Estimated by a model fitted to DFT

Calculations on the Al(001)–SrMoO₄(112) interface with estimated r²SCAN+rVV10 (remark: this method failed a lab check: a work of adhesion's change between two substrates) yield an interfacial work of separation of 0.74 J m-2.

With estimated r²SCAN+rVV10, we obtain for NbC(100) [Fm3̄m] grown on AgGaS₂(110) [I4̄2d] (remark: this method failed a lab check: work of separation) an interfacial work of separation of 0.87 J m-2.

With estimated r²SCAN+rVV10, we obtain for Mo₅Ge₃(110) [I4/mcm] grown on ZnP₂(001) [P4₃2₁2] (remark: this method failed a lab check: work of separation) an interfacial work of separation of 1.93 J m-2.

With estimated r²SCAN+rVV10, we obtain for HfTe₂(0001) [P3̄m1] grown on MgB₂(0001) [P6/mmm] an interfacial work of separation of 0.59 J m-2.

Calculations on PtSe₂(0001) [P3̄m1] grown on TmAu(111) [Pm3̄m] with estimated r²SCAN+rVV10 yield an interfacial work of separation of 2.09 J m-2.

Calculations on TiW(100) [Fd3̄m] [bcc (100)] grown on PtS₂(0001) [P3̄m1] with estimated r²SCAN+rVV10 (remark: this method failed a lab check: work of separation) yield an interfacial work of separation of 3.74 J m-2.

Calculations on MnBi(101̄0) [P6₃/mmc] grown on Mo₂C(101) [Pbcn] with estimated r²SCAN+rVV10 yield an interfacial work of separation of 2.63 J m-2.

With estimated r²SCAN+rVV10, we obtain for Cr₃C₂(001) [Pnma] grown on NaCl(100) [Fm3̄m] (remark: this method failed a lab check: work of separation) an interfacial work of separation of 0.53 J m-2.

With estimated r²SCAN+rVV10, we obtain for Co₂AlSi₂(0001) [P3̄m1] grown on YSi(111) [Cmcm] an interfacial work of separation of 2.6 J m-2.

With estimated r²SCAN+rVV10, we obtain for P21 HfZrO4(102) [ferroelectric hafnia (210)] on P2/c ScTaO4(110) an interfacial work of separation of 1.3 J m-2.

With estimated r²SCAN+rVV10, we obtain for R-3m RbSmS2(10-11) on P63/mmc YSF(10-10) an interfacial work of separation of 0.6 J m-2.

Calculations on I41/amd YSi2(103) on Ccce AuSn4(001) with estimated r²SCAN+rVV10 yield an interfacial work of separation of 1.06 J m-2.

Calculations on R-3c LaCuO3(11-20) on P63/mmc Nb2GaC(10-10) with estimated r²SCAN+rVV10 yield an interfacial work of separation of 2.87 J m-2.

Calculations on I41md NbAs(001) on R-3m TlErS2(0001) with estimated r²SCAN+rVV10 (remark: this method failed a lab check: work of separation) yield an interfacial work of separation of 1.27 J m-2.

Calculations on P-3m1 Co2AlSi2(0001) on Cmcm Nb2B3(010) with estimated r²SCAN+rVV10 yield an interfacial work of separation of 4.28 J m-2.

With estimated r²SCAN+rVV10, we obtain for La(111) [Fm3̄m] grown on ScSi(001) [Cmcm] an interfacial work of separation of 2.06 J m-2.

With estimated r²SCAN+rVV10, we obtain for ZnGa₂O₄(100) [Fd3̄m] grown on CdS(100) [F4̄3m] an interfacial work of separation of 2.02 J m-2.

Calculations on PtCoO₂(011̄2) [R3̄m] grown on TaGe₂(101̄1) [P6₂22] with estimated r²SCAN+rVV10 yield an interfacial work of separation of 2.21 J m-2.

With estimated r²SCAN+rVV10, we obtain for Fm-3m ScSb(100) on Cmc21 Cs2Se3(010) (remark: this method failed a lab check: work of separation) an interfacial work of separation of 0.32 J m-2.

Calculations on As₂Se₃(010) [P2₁/c] grown on RbYS₂(101̄4) [R3̄m] with estimated r²SCAN+rVV10 yield an interfacial work of separation of 0.37 J m-2.

With estimated r²SCAN+rVV10, we obtain for Ru₂Si(001) [Pnma] grown on V₂MoO₈(010) [Cmm2] (remark: this method failed a lab check: work of separation) an interfacial work of separation of 2.34 J m-2.

Calculations on Cmcm ScGe(111) on Fm-3m Cu(110) with estimated r²SCAN+rVV10 yield an interfacial work of separation of 2.35 J m-2.

With estimated r²SCAN+rVV10, we obtain for TaRu(101) [P4/mmm] grown on TaB₂(101̄2) [P6/mmm] an interfacial work of separation of 4.36 J m-2.

Calculations on Si(100) [Fd3̄m] grown on BaAgP(101̄0) [P6₃/mmc] with estimated r²SCAN+rVV10 yield an interfacial work of separation of 1.41 J m-2.

Calculations on P42/mnm TaO2(101) on R-3m Bi(0001) with estimated r²SCAN+rVV10 yield an interfacial work of separation of 0.64 J m-2.

Calculations on Cu₂SnTe₃(010) [Imm2] grown on GaN(100) [F4̄3m] with estimated r²SCAN+rVV10 (remark: this method failed a lab check: work of separation) yield an interfacial work of separation of 2.03 J m-2.

With estimated r²SCAN+rVV10, we obtain for Pnma Cs2S(001) on Pnma CaSnO3(010) an interfacial work of separation of 0.71 J m-2.

With estimated r²SCAN+rVV10, we obtain for PtIn₂(111) [Fm3̄m] grown on Zr₅Te₄(110) [I4/m] an interfacial work of separation of 0.94 J m-2.

With estimated r²SCAN+rVV10, we obtain for Nb₃B₂(111) [P4/mbm] grown on SrMg(110) [Pm3̄m] an interfacial work of separation of 2.5 J m-2.

With estimated r²SCAN+rVV10, we obtain for Nb₅Ge₃(211) [I4/mcm] grown on BaSe₃(100) [P4̄2₁m] (remark: this method failed a lab check: work of separation) an interfacial work of separation of 2.41 J m-2.

Calculations on CuAlSe₂(101) [I4̄2d] grown on BaTiO₃(112̄0) [R3m] with estimated r²SCAN+rVV10 yield an interfacial work of separation of 1.23 J m-2.

Calculations on SrAl₄O₇(110) [C2/c] grown on ThCu₂P₂(0001) [P3̄m1] with estimated r²SCAN+rVV10 yield an interfacial work of separation of 1.02 J m-2.